Neural-network predictions for materials that may not exist (not simulated directly).

With ML-r2SCAN+rVV10, we obtain for Fd3̄m NdMg₂ (111)/P2₁/m hafnium trisulfide (001) (remark: this method failed a lab check) a work of separation W_sep of 2.45 J/m².

Calculations on Pnma TiSi(210) on I4/m Nb21S8(110) with ML-r2SCAN+rVV10 (remark: this method failed a lab check) yield a work of separation W_sep of 3.40 J/m².

With ML-r2SCAN+rVV10, we obtain for P6/mmm SrAg₅ (0001)/P3̄m1 magnesium chloride (0001) (remark: this method failed a lab check) a work of separation W_sep of 0.26 J/m².

With ML-r2SCAN+rVV10, we obtain for Pm3̄m TiRe (110)/Fm3̄m copper (111) (remark: this method failed a lab check) a work of separation W_sep of 4.19 J/m².

Calculations on Pm-3m ScAl3(110) on C2/m TaAs2(20-1) with ML-r2SCAN+rVV10 (remark: this method failed a lab check) yield a work of separation W_sep of 2.34 J/m².

With ML-r2SCAN+rVV10, we obtain for F4̄3m indium antimonide (100)/Fm3̄m potassium bromide (100) (remark: this method failed a lab check) a work of separation W_sep of 0.26 J/m².

With ML-r2SCAN+rVV10, we obtain for C2/m HgCdO₂ (111̄)/Fm3̄m cobalt disilicide (110) (remark: this method failed a lab check) a work of separation W_sep of 2.32 J/m².

Calculations on Im3̄m tantalum (110)/Pm3̄m Ba₃SnO (110) with ML-r2SCAN+rVV10 (remark: this method failed a lab check) yield a work of separation W_sep of 1.18 J/m².